Ag2CoNp2CaNa2Cl16 [P2/m] by ML-HSE06 -> predicted E_gap 2.04 eV
In2ZnSr [Cmcm] by ML-r²SCAN -> compression modulus 43.3 GPa
Rb2La3VO10 [Cmce] by ML-HSE06, on the structure from r2SCAN -> high-frequency dielectric constant 3.23
Al2ZnB28 (010) [P1], from the bulk band edges by ML-r²SCAN -> VBM depth below vacuum 4.85 eV